ML-r²SCAN with hybrid band edges gives the a-Zr0.7Mg0.3O1.7/4H-SiC heterojunction (remark: a learned potential made the glass; this method failed a lab check) an electron barrier of 0.46 eV.

ML-r²SCAN with hybrid band edges predicts that amorphous Al1O0.6N0.6 on Si (remark: a learned potential made the glass; this method failed a lab check) has an electron barrier of 1.07 eV.

ML-r²SCAN with hybrid band edges predicts that the a-Al0.8Si0.2Se1.37Cu0.15/GaN heterojunction (remark: a learned potential made the glass; this method failed a lab check) has an electron barrier of 1.65 eV.

ML-r²SCAN with hybrid band edges gives amorphous In2O3 on GaAs (remark: a learned potential made the glass; this method failed a lab check) an electron barrier of -1.39 eV.

ML-r²SCAN with hybrid band edges gives amorphous Sm0.6Ga0.4O1.5 on Si (remark: a learned potential made the glass; this method failed a lab check; 4f levels left out) an electron barrier of 1.12 eV.

ML-r²SCAN with hybrid band edges gives the a-B0.7La0.3O1.5/GaN heterojunction (remark: a learned potential made the glass; this method failed a lab check) an electron barrier of 3.33 eV.

ML-r²SCAN with hybrid band edges predicts that the a-Zr0.8Mg0.2O1.8/InGaP2 heterojunction (remark: a learned potential made the glass; this method failed a lab check) has an electron barrier of 1.62 eV.

ML-r²SCAN with hybrid band edges gives the a-GeZrO3/4H-SiC heterojunction (remark: a learned potential made the glass; this method failed a lab check) an electron barrier of 0.42 eV.